amorphous Ti36Ba32Cu32 oxide
functional: ML-r²SCAN+rVV10
remark: a learned potential made the glass
ΔEf: -2.79 eV atom⁻¹

amorphous Ge32As27Se31Te10
functional: ML-r²SCAN+rVV10
remark: a learned potential made the glass
ΔEf: -0.03 eV atom⁻¹

29.9B2O3–51.9SiO2–18.2WO3 glass (mol%)
functional: ML-r²SCAN+rVV10
remark: a learned potential made the glass
ΔEf: -2.63 eV atom⁻¹

Sb43Mo19Te38 glass
functional: ML-r²SCAN+rVV10
remark: a learned potential made the glass
ΔEf: -0.03 eV atom⁻¹

Ge15Sb28Te57 glass
functional: ML-r²SCAN+rVV10
remark: a learned potential made the glass
ΔEf: 0.03 eV atom⁻¹

Ge40Se39Te21 glass
functional: ML-r²SCAN+rVV10
remark: a learned potential made the glass
ΔEf: -0.08 eV atom⁻¹

Ge23Si10Se67 glass
functional: ML-r²SCAN+rVV10
remark: a learned potential made the glass
ΔEf: -0.25 eV atom⁻¹

Si61Al39 glass (density 2.637 g/cm³)
functional: ML-r²SCAN+rVV10
remark: a learned potential made the glass
ΔEf: 0.18 eV atom⁻¹

amorphous Al38Hf33Y21Sc8 oxide
functional: ML-r²SCAN+rVV10
remark: a learned potential made the glass
ΔEf: -3.60 eV atom⁻¹

Si0.73B0.27O0.819N0.697 glass
functional: ML-r²SCAN+rVV10
remark: a learned potential made the glass
ΔEf: -1.91 eV atom⁻¹

Sb7Te58Se35 glass
functional: ML-r²SCAN+rVV10
remark: a learned potential made the glass
ΔEf: 0.07 eV atom⁻¹

amorphous S37Se63
functional: ML-r²SCAN+rVV10
remark: a learned potential made the glass
ΔEf: 0.10 eV atom⁻¹